Q: What does ML-DFT-r2SCAN give for the (0001) surface of KSrPO4 (P3m1)?
A: The filled surface states above valence top is 0.166 eV.

Q: What does ML-r²SCAN+rVV10 give for the (11-20) surface of RbAgO (R3m, no. 160)?
A: The filled surface states above valence top is 0.177 eV.

Q: What does ML-r²SCAN+rVV10 give for the (100) surface of Li2MgSiSe4 (Pmn21, no. 31)?
A: The filled surface states above valence top is 0.288 eV.

Q: What does ML-DFT-r2SCAN give for the (001) surface of beryllium iodide (C2/c, no. 15)?
A: The filled surface states above valence top is 0.219 eV.

Q: What does ML-DFT-r2SCAN give for the (10-10) surface of AgNbWO6 (P-31c)?
A: The filled surface states above valence top is 0.157 eV.

Q: What does ML-DFT-r2SCAN give for the (012) surface of BaSr2HfO5 (Immm, no. 71)?
A: The filled surface states above valence top is 0.340 eV.

Task: estimate the ML-DFT-r2SCAN result for the (10-2) surface of barium tetrafluoroberyllate (P21/c, no. 14).
Answer: filled surface states above valence top 0.427 eV

Q: What does ML-DFT-r2SCAN give for the (20-1) surface of Ba2RuO2Se2 (C2/m, no. 12)?
A: The filled surface states above valence top is 0.144 eV.

Q: What does ML-DFT-r2SCAN give for the (01-12) surface of La3YO6 (R-3, no. 148)?
A: The filled surface states above valence top is 0.437 eV.

Task: estimate the ML-r²SCAN+rVV10 result for the (100) surface of calcium chloride (Pnma, no. 62).
Answer: filled surface states above valence top 0.374 eV

Task: estimate the ML-DFT-r2SCAN result for the (01-12) surface of SrPtF6 (R-3, no. 148).
Answer: filled surface states above valence top 0.280 eV

Q: What does ML-DFT-r2SCAN give for the (110) surface of RbCaZrF7 (Cmcm, no. 63)?
A: The filled surface states above valence top is 0.391 eV.

Task: estimate the ML-DFT-r2SCAN result for the (110) surface of YScSi2O7 (C2).
Answer: filled surface states above valence top 0.472 eV

Q: What does ML-DFT-r2SCAN give for the (100) surface of CaSi2O5 (C2/c)?
A: The filled surface states above valence top is 0.273 eV.

Task: estimate the ML-DFT-r2SCAN result for the (110) surface of magnesium sulfate (C2/m, no. 12).
Answer: filled surface states above valence top 0.535 eV

Task: estimate the ML-DFT-r2SCAN result for the (101) surface of CaMg3Al2Te7 (P1, no. 1).
Answer: filled surface states above valence top 0.410 eV

Q: What does ML-DFT-r2SCAN give for the (111) surface of SrZn2In3N3O3 (P21/c, no. 14)?
A: The filled surface states above valence top is 0.202 eV.

Task: estimate the ML-r²SCAN+U result for the (101) surface of Sr5MnO6 (C2/m, no. 12).
Answer: filled surface states above valence top 0.225 eV

Q: What does ML-r²SCAN+U give for the (01-15) surface of Ca3Mn2PtO9 (R-3m, no. 166)?
A: The filled surface states above valence top is 0.275 eV.

Q: What does ML-DFT-r2SCAN give for the (10-11) surface of NaNdS2 (R-3m, no. 166)?
A: The filled surface states above valence top is 0.190 eV.

Task: estimate the ML-r²SCAN+U result for the (011) surface of ordered Zr0.5Ti0.5O2 (Cmcm, no. 63).
Answer: filled surface states above valence top 0.444 eV

Task: estimate the ML-DFT-r2SCAN result for the (100) surface of Lu2Zr2O7 (C2/m, no. 12).
Answer: filled surface states above valence top 0.492 eV

Q: What does ML-r²SCAN+U give for the (10-1) surface of CoCuH9C7NO8 (P-1, no. 2)?
A: The filled surface states above valence top is 0.191 eV.

Task: estimate the ML-r²SCAN+U result for the (0001) surface of MnCo(BO3)2 (R-3, no. 148).
Answer: filled surface states above valence top 0.258 eV